Machine-learning estimates for materials that may not exist (not simulated directly)

We ran ML-r²SCAN shifted to the HSE06 gap on orthorhombic Sb₂O₅ (space group Pmma) and found that its theoretical maximum power conversion efficiency of a 0.5 μm thick solar cell from direct absorption is 7.9 %.
When Rh4MoPd5 (space group P4/mmm) is calculated with ML-r2SCAN, the interband part of Im ε(ω) at a photon energy of 5 eV is 5.01.
We ran ML-PBEsol on orthorhombic CaZnCrIr₂ (space group Pmm2) and found that its E-modulus is 126 GPa.
We ran ML-r²SCAN shifted to the HSE06 gap+SOC on monoclinic Ba₇Bi₄O (space group C2/m) and found that its real part of the refractive index for E ∥ c at 589 nm is 3.42.